Estimated by a model fitted to DFT

Task: estimate the ML-r2SCAN+rVV10 result for Ir(111) (Fm-3m) on SiS2(110) (Ibam) (remark: this method failed a lab check: work of separation).
Answer: work of separation 0.8 J/m²

Task: estimate the ML-r2SCAN+rVV10 result for Pm-3m VRh3(110) on Pca21 ZrO2(110) (remark: this method failed a lab check: work of separation).
Answer: work of separation 2.7 J/m²